Estimates, from a fitted model

compound | ML-estimated fundamental gap [eV]
ZnScPS 1.66
Rb₂Sb₃ 0.62
TiRb₂TeO₆ 3.08
Ba4LiP3O12 7.03
Cu₁.₉₆Na₀.₀₄CdGeTeSe₃ 1.18
Ba₃Dy₁.₆Gd₀.₄O₅Cl₂ 4.85
Al₀.₀₂In₀.₉₈P 1.43
Cd3AsSe4Cl (P63mc) 2.22
Mo₃Sr₅O₁₂S 2.50
TcCu₂Ca₄Cl₂O₇ 1.80
Nb2Te4Pb2O15 3.27
Co0.8Mn0.2O 2.97
NbO4Tl3 2.95
SnAlNaO₄ 4.52
AlRbSe₂ 3.53
Li0.6Zn0.4Ge1.5Ga0.5N3 3.44
CsCr₀.₁Cd₄In₄.₉Se₁₂ 1.70
Dy2I4O13 4.09
Ga₀.₉₇Cr₀.₀₃P 2.02
Ni0.2Cu0.8O 1.49
P₂W₃S₂O₁₂ 2.79
La₂SrTe₅O₁₄ 3.83
AgV₂Rb₃Se₁₂ 1.14
CuGaTe₆P₂ 0.84